Surrogate-model predictions

beta-silicon carbide, defect pair of nitrogen replacing silicon and sulfur replacing carbon (N<sub>Si</sub>–S<sub>C</sub>) by ML-predicted hybrid DFT (HSE06) (remark: shallow levels aren't counted) → (+1/+2) charge transition level above the VBM 1.3 eV
diamond-cubic Ge in Fd-3m, Cl on Ge's site next to interstitial Li by ML-predicted hybrid DFT (HSE06) (remark: shallow levels aren't counted) → (+1/+2) charge transition level above the VBM 0.27 eV
IGZO in P2/m, No. 10, defect pair of potassium replacing indium and tungsten replacing gallium (K<sub>In</sub>–W<sub>Ga</sub>), an ordered alloy by ML-hybrid DFT (HSE06) → E<sub>b</sub> (neutral defects, isolated defects minus complex) 4.94 eV
sinoite (disilicon dinitride oxide), defect pair of iron replacing silicon and scandium replacing silicon (Fe<sub>Si</sub>–Sc<sub>Si</sub>) by ML-hybrid DFT (HSE06) → E<sub>b</sub> (Fermi energy at the valence band edge, isolated defects minus complex) 0.68 eV
zinc-blende gallium arsenide in F-43m, No. 216, defect pair of lutetium replacing gallium and zinc replacing gallium (Lu<sub>Ga</sub>–Zn<sub>Ga</sub>) by estimated hybrid DFT (HSE06) → E<sub>b</sub> ((Lu<sub>Ga</sub>–Zn<sub>Ga</sub>)<sup>-1</sup> from Lu<sub>Ga</sub><sup>0</sup> + Zn<sub>Ga</sub><sup>-1</sup>, isolated defects minus complex) 0.03 eV
zircon (ZrSiO<sub>4</sub>), defect pair of iron replacing silicon and an interstitial carbon atom (Fe<sub>Si</sub>–C<sub>i</sub>) by surrogate hybrid DFT (HSE06) (remark: shallow levels aren't counted) → (−2/−1) charge transition level above the VBM 4.77 eV
α-quartz SiO2 in P3221, Br on O's site next to P on Si's site by ML-estimated hybrid DFT (HSE06) → E<sub>b</sub> ((Br<sub>O</sub>–P<sub>Si</sub>)<sup>0</sup> from Br<sub>O</sub><sup>-1</sup> + P<sub>Si</sub><sup>+1</sup>, isolated defects minus complex) 2.84 eV
cubic cerium dioxide, defect pair of phosphorus replacing oxygen and an interstitial iron atom (P<sub>O</sub>–Fe<sub>i</sub>) by ML-predicted hybrid DFT (HSE06) (remark: shallow levels aren't counted) → (+1/+2) charge transition level above the VBM 1.89 eV
zincite (zinc oxide), defect pair of tantalum replacing zinc and a zinc-on-oxygen antisite (Ta<sub>Zn</sub>–Zn<sub>O</sub>) by ML-predicted hybrid DFT (HSE06) (remark: shallow levels aren't counted) → (+2/+3) charge transition level above the VBM 1.72 eV
monoclinic HfO2 in P21/c, P on O's site next to a vacancy of O by ML-hybrid DFT (HSE06) (remark: shallow levels aren't counted) → (+3/+5) charge transition level above the VBM 1.82 eV
tetragonal tin monoxide in P4/nmm, No. 129, migration of the arsenic interstitial, 3+ charge state by ML-predicted DFT (r2SCAN) → migration barrier 1.11 eV
bixbyite yttria in Ia-3, No. 206, Vac<sub>O</sub>-mediated S<sub>O</sub> diffusion, 2+ charge state by ML-hybrid DFT (HSE06) → migration barrier 1.59 eV
bixbyite In2O3 in Ia-3, Na on In's site next to Na on In's site by estimated hybrid DFT (HSE06) (remark: shallow levels aren't counted) → (−4/−3) charge transition level above the VBM 2.33 eV
monoclinic gallium(III) oxide, defect pair of phosphorus replacing gallium and silicon replacing oxygen (P<sub>Ga</sub>–Si<sub>O</sub>) by ML-predicted hybrid DFT (HSE06) (remark: shallow levels aren't counted) → (+4/+6) charge transition level above the VBM 1.69 eV
wurtzite GaN in P63mc, C on Ga's site next to Ca on Ga's site by ML-hybrid DFT (HSE06) → E<sub>b</sub> ((C<sub>Ga</sub>–Ca<sub>Ga</sub>)<sup>0</sup> from C<sub>Ga</sub><sup>+1</sup> + Ca<sub>Ga</sub><sup>-1</sup>, isolated defects minus complex) 1.17 eV
rutile germania in P4<sub>2</sub>/mnm, No. 136, migration of the carbon interstitial, 2+ charge state by estimated DFT (r2SCAN) → migration barrier 1.54 eV